Calculated results with some random noise added

approximate HSE06 gives a Ge atom occupying an Al site next to a vacancy on the Al site in α-Al2O3 (remark: Ge_Al–v_Al can rearrange into a lower defect; v_Al can rearrange into a lower defect) a binding energy for Ge_Al(+1) + v_Al(0) → Ge_Al–v_Al(+1) of 0.74 eV.
approximate HSE06 predicts that a complex of an As_Te substitution and a missing Cd atom in zinc-blende CdTe (remark: As_Te–v_Cd(+2) can rearrange into a lower defect; the host may rearrange around As_Te–v_Cd(-1); As_Te–v_Cd can rearrange into a lower defect) has a transition level below conduction band (+2/-1) of 0.95 eV.
approximate HSE06 predicts that a complex of beryllium substituting for gallium and silicon at an arsenic site in ZB GaAs has a distance of the -1/-2 level below the conduction band of 0.89 eV.
approximate r2SCAN gives the 0 state of S_O bound to a nearest-neighbour O vacancy in GeO2 (rutile) a migration barrier (in all three dimensions) of 3.59 eV.
approximate r2SCAN gives interstitial Ga atoms with charge +3 in MgO in Fm-3m (rock-salt) a hopping barrier for long-range diffusion (in all three dimensions) of 1.21 eV.
approximate HSE06 gives Lu on Hf's site next to Sr on Hf's site in m-HfO2 (remark: the host may rearrange around Lu_Hf–Sr_Hf(-1); the host may rearrange around Sr_Hf(0)) an energy released by the reaction Lu_Hf(-1) + Sr_Hf(0) → Lu_Hf–Sr_Hf(-1) of 0.61 eV.
approximate HSE06 predicts that Al on the Zr site next to a N_O substitution in monoclinic ZrO2 in P21/c (remark: the host may rearrange around Al_Zr–N_O(0)) has a ε(0/-2) referenced to the valence band edge of 2.1 eV.
approximate HSE06 gives the Ge_Si-Cl_i complex in diamond cubic Si in Fd-3m a binding energy (attraction positive) for Ge_Si(0) + Cl_i(+1) → Ge_Si–Cl_i(+1) of -0.01 eV.
approximate HSE06 predicts that C on N's site next to C on N's site in cubic BN has a defect-pair binding energy for C_N(-1) + C_N(0) → C_N–C_N(-1) of 0.43 eV.
approximate HSE06 gives aluminum in place of one gallium atom paired with calcium on the gallium site in wurtzite GaN a complex binding energy for total charge +1 of -0.03 eV.
approximate HSE06 gives one P atom in place of a host Si atom immediately neighbouring substitutional B on the C site in β-SiC a binding energy in the neutral charge state of 2.63 eV.
approximate HSE06 predicts that Al replacing a Ga atom paired with Li substituting for Zn in crystalline InGaZnO4, with Ga and Zn ordered in rows has a complex binding energy with E_F at the conduction band's bottom of -0.22 eV.
approximate HSE06 gives N on O's site next to Si on Hf's site in Hf0.5Zr0.5O2 in hafnia's polar orthorhombic form, with Hf and Zr in alternate (001) planes (remark: N_O–Si_Hf(+4) has rearranged away from the named sites) a transition level above valence band (+4/+3) of 1.37 eV.
approximate HSE06 gives one Li atom in an interstitial position immediately neighbouring C on the O sublattice in α-quartz SiO2 in P3221 a neutral binding energy of 3.38 eV.
approximate HSE06 gives the nearest-neighbour configuration of the V_O defect and one Mg atom in place of a host In atom in bixbyite In2O3 in Ia-3 a binding energy of the neutral pair of 2.47 eV.
approximate HSE06 predicts that aluminum in place of one yttrium atom next to a germanium atom occupying an yttrium site in cubic Y2O3 in Ia-3 has a binding energy with pair and constituents neutral of 0.76 eV.
approximate HSE06 gives a complex of a missing N atom and a H atom at an interstitial site in wurtzite AlN a binding energy at E_F = the conduction band's bottom of 0.31 eV.
approximate HSE06 gives Ca on La's site next to Ca on La's site in rhombohedral LaAlO3 a reaction energy gain for Ca_La(0) + Ca_La(0) → Ca_La–Ca_La(0) of 0.08 eV.
approximate HSE06 predicts that the Na_Zn-V_S complex in zinc-blende ZnS has a binding energy of the -1 complex of 1.43 eV.
approximate HSE06 gives a complex of N on the O sublattice and Mg at a site normally held by Sc at nearest-neighbour separation in cubic Sc2O3 an energy lowering upon pairing, Mg_Sc(-1) + N_O(+1) → Mg_Sc–N_O(0) of 0.55 eV.
approximate HSE06 predicts that strontium at a lanthanum site in hexagonal La2O3 in P-3m1 has a transition level above valence band (0/-1) of 0.32 eV.